a-Si0.46Al0.23B0.2Ta0.11O1.12N0.48 | ML-r²SCAN+rVV10 (remark: a learned potential made the glass) | mass density: 3.40 g cm⁻³